Values estimated by a neural network for known or invented materials (not calculations):

Compound  Symmetry  Method  Free-carrier plasma frequency [eV]
Nd4Cu3Sb8  P-42m  ML-DFT-r2SCAN  4.53